Estimates for ideal, clean interfaces

Task: estimate the ML-predicted r2SCAN+rVV10 result for the hexagonal AuSn(10-10)/monoclinic ZnWO4(110) interface (remark: this method failed a lab check: work of separation).
Answer: ideal work of separation (W_sep) 0.7 J m⁻²

Task: estimate the ML-predicted r2SCAN+rVV10 result for Pnma Pd3B(001) on P42/mnm TaO2(100).
Answer: ideal work of separation (W_sep) 1.1 J m⁻²

Task: estimate the ML-predicted r2SCAN+rVV10 result for the cubic LaS(100)/orthorhombic ZrPtGe(001) interface.
Answer: ideal work of separation (W_sep) 2.1 J m⁻²

Task: estimate the ML-predicted r2SCAN+rVV10 result for Im-3m Na(110) on Fd-3m LiGa(110).
Answer: ideal work of separation (W_sep) 0.8 J m⁻²

Q: What does ML-predicted r2SCAN+rVV10 give for the CsCl-type TmTl(110)/orthorhombic Pd3B(001) interface?
A: The ideal work of separation (W_sep) is 3.1 J m⁻².

Task: estimate the ML-predicted r2SCAN+rVV10 result for the cubic V3Sb(111)/rhombohedral Y2C(0001) interface.
Answer: ideal work of separation (W_sep) 2.5 J m⁻²

Q: What does ML-predicted r2SCAN+rVV10 give for the tetragonal Ga2Te5(101)/orthorhombic YF3(010) interface?
A: The ideal work of separation (W_sep) is 0.2 J m⁻².

Q: What does ML-predicted r2SCAN+rVV10 give for Im-3m W(100) on I4/m Nb5Se4(110)?
A: The ideal work of separation (W_sep) is 2.8 J m⁻².

Task: estimate the ML-predicted r2SCAN+rVV10 result for the tetragonal Mo5Ge3(110)/cubic LaPb3(110) interface.
Answer: ideal work of separation (W_sep) 2.2 J m⁻²

Task: estimate the ML-predicted r2SCAN+rVV10 result for Pm-3m LaMg(110) on Im-3m Li(100).
Answer: ideal work of separation (W_sep) 1.1 J m⁻²

Task: estimate the ML-predicted r2SCAN+rVV10 result for the hexagonal Zn(0001)/bcc Li(100) interface.
Answer: ideal work of separation (W_sep) 1.3 J m⁻²

Task: estimate the ML-predicted r2SCAN+rVV10 result for Fm-3m ErSb(100) on Fd-3m LaNi2(110).
Answer: ideal work of separation (W_sep) 1.9 J m⁻²

Task: estimate the ML-predicted r2SCAN+rVV10 result for P-3m1 Ag2F(10-10) on P6/mmm YGa2(11-20).
Answer: ideal work of separation (W_sep) 2.4 J m⁻²

Q: What does ML-predicted r2SCAN+rVV10 give for the orthorhombic GeSe(100)/cubic MgSe(100) interface?
A: The ideal work of separation (W_sep) is 0.4 J m⁻².

Task: estimate the ML-predicted r2SCAN+rVV10 result for C2/m NbAs2(20-1) on Cmcm YGe(001).
Answer: ideal work of separation (W_sep) 2.1 J m⁻²

Task: estimate the ML-predicted r2SCAN+rVV10 result for the fcc Pt(100)/cubic GaAs(110) interface (remark: this method failed a lab check: work of separation).
Answer: ideal work of separation (W_sep) 3.1 J m⁻²